Estimates for ideal, clean interfaces

compound, theory, remark, interfacial work of separation [J/m2]
Ni2Si(101) on RuAl(111), surrogate r2SCAN+rVV10, -, 4.5
Na(110) on c-BN(110), surrogate r2SCAN+rVV10, this method failed a lab check: work of separation, 1
Mg(0001) on SrHfO3(001), surrogate r2SCAN+rVV10, this method failed a lab check: work of separation, 1
MgF2(110) (rutile structure)–W(110) interface, surrogate r2SCAN+rVV10, this method failed a lab check: a work of adhesion's change between two substrates, 0.8
Sb2Te2Se(0001) on MnTe(0001), surrogate r2SCAN+rVV10, -, 0.3
TiSe(10-10) on CaMg2As2(10-11), surrogate r2SCAN+rVV10, this method failed a lab check: work of separation, 0.3
CuAlTe2(110) on CaB2O4(001), surrogate r2SCAN+rVV10, -, 0.4
Sr3Sn2O7(100) on Sr3P4(110), surrogate r2SCAN+rVV10, -, 0.8
hexagonal Co(0001) on TmNiSb(100), surrogate r2SCAN+rVV10, this method failed a lab check: work of separation, 2.6
Pm-3m SrTiO3(110) on R-3m CuInO2(11-20), surrogate r2SCAN+rVV10, -, 1.4
I41/amd HfSiO4(110) on I41/amd ZrSiO4(110), surrogate r2SCAN+rVV10, -, 1.7
Al-terminated Nb2AlC(0001) (211 MAX structure)–V(110) interface, surrogate r2SCAN+rVV10, "this method has passed no lab check, and failed one on pairs that react", 4.2